{"compound": "monoclinic O8 Rh1 Sn2 V1", "space_group": "C2/m", "method": "ML-r2SCAN", "density ρ [g cm⁻³]": 6.39}